Estimates for ideal, clean interfaces

* K(110) deposited on Nb-terminated NbB₂(0001) (aluminium diboride type): surrogate r²SCAN+rVV10 (remark: this method has passed no lab check, and failed one on pairs that react) work of separation 0.8 J/m²
* P-6m2 WN(10-10) on Pnma Ni2Si(101): surrogate r²SCAN+rVV10 work of separation 1.9 J/m²
* Pnma CaSc2O4(100) on I41/amd NbBO4(100): surrogate r²SCAN+rVV10 work of separation 1.2 J/m²
* Pb(001) deposited on RuO₂(101) (rutile type): surrogate r²SCAN+rVV10 (remark: this method has passed no lab check, and failed one on pairs that react) work of separation 1.2 J/m²
* P42/mnm IrO2(110) on R-3m LiPb(11-20): surrogate r²SCAN+rVV10 work of separation 2.3 J/m²
* Pm-3m VTc(100) on I4/mcm CuAl2(101): surrogate r²SCAN+rVV10 work of separation 4.5 J/m²
* film of YSi₂(10-10) [P6/mmm] on Ir(111) [Fm-3m]: surrogate r²SCAN+rVV10 work of separation 4.2 J/m²
* P42/mnm IrO2(101) on C2/m Ca3V2O8(100): surrogate r²SCAN+rVV10 (remark: this method failed a lab check: work of separation) work of separation 1.1 J/m²
* film of Sc₃InN(100) [Pm-3m] on ScCl₃(0001) [R-3]: surrogate r²SCAN+rVV10 (remark: this method failed a lab check: work of separation) work of separation 0.5 J/m²
* I41md TaAs(101) on P63mc AlN(0001)A: surrogate r²SCAN+rVV10 (remark: this method failed a lab check: work of separation) work of separation 2.6 J/m²
* film of FeCo(110) [Pm-3m] on MoS₂(0001) [P6₃/mmc]: surrogate r²SCAN+rVV10 (remark: this method failed a lab check: work of separation) work of separation 1.4 J/m²
* film of HfMo₂(110) [Fd-3m] on LiC(011) [Immm]: surrogate r²SCAN+rVV10 (remark: this method failed a lab check: work of separation) work of separation 2.2 J/m²
* Al(001) deposited on YAlO₃(100) (orthorhombic perovskite type): surrogate r²SCAN+rVV10 (remark: this method failed a lab check: a work of adhesion's change between two substrates) work of separation 1.4 J/m²
* film of Sb₂Te(0001) [P-3m1] on HfO₂(010) [Pbca]: surrogate r²SCAN+rVV10 (remark: this method failed a lab check: work of separation) work of separation 0.5 J/m²
* film of LaGaO₃(001) [Pnma] on Sr₃V₂O₈(01-12) [R-3m]: surrogate r²SCAN+rVV10 work of separation 1.2 J/m²
* Fm-3m ThSe(100) on Fdd2 Ba3P4(100): surrogate r²SCAN+rVV10 (remark: this method failed a lab check: work of separation) work of separation 1 J/m²
* I41/a SrAu2O4(100) on I41/amd GdVO4(110): surrogate r²SCAN+rVV10 work of separation 2 J/m²
* film of ScNiBi(100) [F-43m] on As₂Se₃(010) [P2₁/c]: surrogate r²SCAN+rVV10 work of separation 1 J/m²
* film of V₃B₄(110) [Immm] on Co(10-10) [P6₃/mmc]: surrogate r²SCAN+rVV10 work of separation 4.4 J/m²
* film of Ga₃PO₇(11-20) [R3m] on Rb₂PtCl₆(100) [Fm-3m]: surrogate r²SCAN+rVV10 work of separation 0.4 J/m²
* film of Ta₂Si(101) [I4/mcm] on AgAlTe₂(101) [I-42d]: surrogate r²SCAN+rVV10 (remark: this method failed a lab check: work of separation) work of separation 1.8 J/m²
* film of Cr₅B₃(112) [I4/mcm] on CaAg(010) [Cmcm]: surrogate r²SCAN+rVV10 work of separation 2.4 J/m²
* R-3m RbLaO2(10-14) on Cmcm SnSe(010): surrogate r²SCAN+rVV10 work of separation 0.5 J/m²
* V(110) deposited on AlPO₄(10−12) (berlinite type): surrogate r²SCAN+rVV10 (remark: this method failed a lab check: a work of adhesion's change between two substrates) work of separation 1.9 J/m²